Machine-learning estimates, not calculations

surrogate hybrid DFT (HSE06) predicts that a substitutional Na impurity at the Ge site complexed with a substitutional Si impurity at the Ge site in quartz-type germania has a pair binding energy (neutral defects, positive = bound) of 0.68 eV.
estimated hybrid DFT (HSE06) gives a substitutional Na impurity at the C site complexed with a substitutional P impurity at the C site in 4H-silicon carbide a pair binding energy ((Na_C-P_C) (q = +2) formed from Na_C (q = +1) + P_C (q = +1), positive = bound) of 0.07 eV.
ML-predicted hybrid DFT (HSE06) predicts that a substitutional Cd impurity at the Zr site complexed with a substitutional Nb impurity at the Zr site in m-zirconium dioxide has a pair binding energy ((Cd_Zr-Nb_Zr) (q = 0) formed from Cd_Zr (q = -1) + Nb_Zr (q = +1), positive = bound) of 0.42 eV.
ML-estimated hybrid DFT (HSE06) predicts that As on Al's site next to interstitial Al in zinc-blende AlAs in F-43m has a pair binding energy ((As_Al-Al_i) (q = +1) formed from As_Al (q = 0) + Al_i (q = +1), positive = bound) of 1.38 eV.
ML-estimated hybrid DFT (HSE06) predicts that a substitutional Y impurity at the Hf site complexed with Fe at an interstitial site in polar orthorhombic hafnia in Pca2_1 has a pair binding energy ((Y_Hf-Fe_i) (q = +2) formed from Y_Hf (q = -1) + Fe_i (q = +3), positive = bound) of 0.72 eV.
ML-hybrid DFT (HSE06) predicts that K at an interstitial site complexed with Na at an interstitial site in low quartz (silicon dioxide) has a pair binding energy ((K_i-Na_i) (q = 0) formed from K_i (q = -1) + Na_i (q = +1), positive = bound) of 1.94 eV.
estimated hybrid DFT (HSE06) gives a substitutional Ga impurity at the Si site complexed with a substitutional P impurity at the O site in Si2N2O (disilicon dinitride oxide) in Cmc2_1 a pair binding energy ((Ga_Si-P_O) (q = -2) formed from Ga_Si (q = -1) + P_O (q = -1), positive = bound) of -0.87 eV.
ML-predicted hybrid DFT (HSE06) predicts that a substitutional Cl impurity at the O site complexed with an O vacancy defect in rutile titania in P4_2/mnm has a pair binding energy ((Cl_O-Vac_O) (q = +1) formed from Cl_O (q = +1) + Vac_O (q = 0), positive = bound) of 0.02 eV.
estimated hybrid DFT (HSE06) gives a substitutional In impurity at the Sn site complexed with a substitutional Mg impurity at the Sn site in rutile stannic oxide in P4_2/mnm a pair binding energy ((In_Sn-Mg_Sn) (q = -3) formed from In_Sn (q = -1) + Mg_Sn (q = -2), positive = bound) of -0.79 eV.
ML-hybrid DFT (HSE06) gives a substitutional Ba impurity at the Zn site complexed with a substitutional Fe impurity at the Zn site in ZnSe (zinc(II) selenide) a pair binding energy (E_F = E_v + E_g/2, positive = bound) of 0.12 eV.
ML-predicted hybrid DFT (HSE06) gives a substitutional Sn impurity at the Si site complexed with a N vacancy defect in beta-silicon nitride in P6_3/m a pair binding energy ((Sn_Si-Vac_N) (q = -3) formed from Sn_Si (q = -2) + Vac_N (q = -1), positive = bound) of 1.64 eV.
ML-hybrid DFT (HSE06) predicts that Al on Ga's site next to Cl on N's site in wurtzite GaN in P63mc has a pair binding energy (neutral defects, positive = bound) of 0.15 eV.
surrogate hybrid DFT (HSE06) predicts that H on C's site next to P on C's site in C in Fd-3m has a pair binding energy ((H_C-P_C) (q = -2) formed from H_C (q = -3) + P_C (q = +1), positive = bound) of 5.29 eV.
ML-estimated hybrid DFT (HSE06) gives a substitutional Cu impurity at the In site complexed with a substitutional N impurity at the O site in bixbyite indium(III) oxide in Ia-3 a pair binding energy (E_F = E_v + E_g/2, positive = bound) of 3.46 eV.
ML-predicted hybrid DFT (HSE06) predicts that a substitutional Be impurity at the Al site complexed with a substitutional Mg impurity at the Al site in corundum (aluminum oxide) has a pair binding energy (p-type limit, E_F = E_v, positive = bound) of 0.22 eV.
ML-predicted hybrid DFT (HSE06) predicts that a substitutional Li impurity at the Al site complexed with K at an interstitial site in AlN (aluminum nitride) has a pair binding energy ((Li_Al-K_i) (q = -1) formed from Li_Al (q = -2) + K_i (q = +1), positive = bound) of 1.93 eV.
ML-hybrid DFT (HSE06) predicts that a substitutional P impurity at the O site complexed with Li at an interstitial site in monoclinic gallium(III) oxide has a pair binding energy ((P_O-Li_i) (q = +4) formed from P_O (q = +3) + Li_i (q = +1), positive = bound) of -0.73 eV.
surrogate hybrid DFT (HSE06) gives a substitutional Al impurity at the B site complexed with N at an interstitial site in cubic boron arsenide a pair binding energy ((Al_B-N_i) (q = 0) formed from Al_B (q = 0) + N_i (q = 0), positive = bound) of 0.23 eV.
ML-predicted hybrid DFT (HSE06) predicts that N on O's site next to Sn on La's site in hexagonal La2O3 in P-3m1 has a pair binding energy (E_F = E_v + E_g/2, positive = bound) of 0.85 eV.
ML-estimated hybrid DFT (HSE06) predicts that a substitutional B impurity at the In site complexed with O at an interstitial site in InP (indium(III) phosphide) has a pair binding energy ((B_In-O_i) (q = 0) formed from B_In (q = 0) + O_i (q = 0), positive = bound) of 0.45 eV.
surrogate hybrid DFT (HSE06) gives a substitutional Hf impurity at the Zn site complexed with a substitutional S impurity at the O site in ZnO (zinc(II) oxide) a pair binding energy ((Hf_Zn-S_O) (q = +2) formed from Hf_Zn (q = +2) + S_O (q = 0), positive = bound) of -0.25 eV.
ML-estimated hybrid DFT (HSE06) gives a substitutional Lu impurity at the Zn site complexed with a Zn vacancy defect in sphalerite (zinc sulphide) a pair binding energy (p-type limit, E_F = E_v, positive = bound) of 0.37 eV.
ML-predicted hybrid DFT (HSE06) predicts that a substitutional In impurity at the Hf site complexed with a substitutional Se impurity at the O site in hafnon (hafnium orthosilicate) has a pair binding energy (neutral defects, positive = bound) of 2.02 eV.
ML-estimated hybrid DFT (HSE06) gives a substitutional Zn atom complexed with Cu at an interstitial site in Ge (germanium) a pair binding energy ((Zn_Ge-Cu_i) (q = -1) formed from Zn_Ge (q = -2) + Cu_i (q = +1), positive = bound) of 0.77 eV.